Machine-learning estimates, not calculations

As_N-Sc_Al in wurtzite aluminum nitride was studied in estimated HSE06 hybrid DFT (remark: shallow levels aren't counted), where its (3+/2+) thermodynamic transition level above the valence band edge equals 0.55 eV.